## film of crystalline RuLu on amorphous HfO₂
ML-DFT-r2SCAN results
remark: a learned potential made the glass; this method failed a lab check
EWF: 3.61 eV

## film of crystalline Ru₃Ti on amorphous SiO₂
ML-DFT-r2SCAN results
remark: a learned potential made the glass; this method failed a lab check
EWF: 4.35 eV

## film of TaBe on amorphous HfSiO₄
ML-DFT-r2SCAN results
remark: a learned potential made the glass; this method failed a lab check
EWF: 4.08 eV

## film of Cd₃Pb on amorphous SiO₂
ML-DFT-r2SCAN results
remark: a learned potential made the glass; this method failed a lab check
EWF: 3.94 eV

## film of Ir₃Ru on amorphous HfO₂
ML-DFT-r2SCAN results
remark: a learned potential made the glass; this method failed a lab check
EWF: 4.66 eV

## film of Au₃Ta on amorphous ZrO₂
ML-DFT-r2SCAN results
remark: a learned potential made the glass; this method failed a lab check
EWF: 4.43 eV

## largely disordered ZnLu on amorphous ZrO2
ML-DFT-r2SCAN results
remark: a learned potential made the glass; this method failed a lab check
EWF: 3.53 eV

## film of Al₃Re on amorphous Al₂O₃, with 7 interfacial O atoms per nm²
ML-DFT-r2SCAN results
remark: a learned potential made the glass; this method failed a lab check
EWF: 3.65 eV

## film of crystalline ReZr on amorphous Al₂O₃, with 4.5 interfacial O atoms per nm²
ML-DFT-r2SCAN results
remark: a learned potential made the glass; this method failed a lab check
EWF: 3.62 eV

## film of PtSc on amorphous SiO₂
ML-DFT-r2SCAN results
remark: a learned potential made the glass; this method failed a lab check
EWF: 3.46 eV

## Sr3Cd on amorphous Al2O3 with 7 O/nm² between them
ML-DFT-r2SCAN results
remark: a learned potential made the glass; this method failed a lab check
EWF: 3.34 eV

## film of Sb₃Pd on amorphous ZrO₂
ML-DFT-r2SCAN results
remark: a learned potential made the glass; this method failed a lab check
EWF: 4.67 eV

## film of Hf₃La on amorphous Al₂O₃
ML-DFT-r2SCAN results
remark: a learned potential made the glass; this method failed a lab check
EWF: 3.44 eV

## film of crystalline Ni₃Zn on amorphous HfO₂, with 2 interfacial O atoms per nm²
ML-DFT-r2SCAN results
remark: a learned potential made the glass; this method failed a lab check
EWF: 4.92 eV

## film of PtNb on amorphous ZrO₂
ML-DFT-r2SCAN results
remark: a learned potential made the glass; this method failed a lab check
EWF: 4.16 eV

## film of Sb₃Zr on amorphous Al₂O₃
ML-DFT-r2SCAN results
remark: a learned potential made the glass; this method failed a lab check
EWF: 4.51 eV

## Hf3Pt on amorphous ZrO2 with 7 O/nm² between them
ML-DFT-r2SCAN results
remark: a learned potential made the glass; this method failed a lab check
EWF: 3.57 eV

## crystalline Ru3Ir on amorphous Al2O3
ML-DFT-r2SCAN results
remark: a learned potential made the glass; this method failed a lab check
EWF: 4.96 eV

## film of crystalline HfLu on amorphous Al₂O₃
ML-DFT-r2SCAN results
remark: a learned potential made the glass; this method failed a lab check
EWF: 3.37 eV

## film of crystalline NbZrN₂ on amorphous ZrO₂
ML-DFT-r2SCAN results
remark: a learned potential made the glass; this method failed a lab check
EWF: 3.52 eV

## film of Mo₃Ca on amorphous ZrO₂, with 4.5 interfacial O atoms per nm²
ML-DFT-r2SCAN results
remark: a learned potential made the glass; this method failed a lab check
EWF: 3.55 eV

## film of Ca₃Ti on amorphous Al₂O₃
ML-DFT-r2SCAN results
remark: a learned potential made the glass; this method failed a lab check
EWF: 3.29 eV

## film of MoNb on amorphous Al₂O₃, with 4.5 interfacial O atoms per nm²
ML-DFT-r2SCAN results
remark: a learned potential made the glass; this method failed a lab check
EWF: 4.34 eV

## film of BeHf on amorphous HfO₂, with 2 interfacial O atoms per nm²
ML-DFT-r2SCAN results
remark: a learned potential made the glass; this method failed a lab check
EWF: 3.53 eV